A fitted model's guesses for known or invented materials (not calculations).

We ran ML-DFT (r2SCAN) on glassy Ge51Se49 (remark: a learned potential made the glass) and found that its static relative permittivity is 21.
We ran ML-DFT (r2SCAN) on amorphous SiTaOx (Si:Ta = 96:4) (remark: a learned potential made the glass) and found that its form. energy is -2.9 eV per atom.
We ran ML-r²SCAN+rVV10 on ZrTe2Br5 [C2/m, No. 12] and found that its electron band mass is 1.1 m_0.
We ran ML-DFT (r2SCAN) on the (111) surface of ScAg2Sn [P4/nmm] and found that its E_surf is 1.0 J m-2.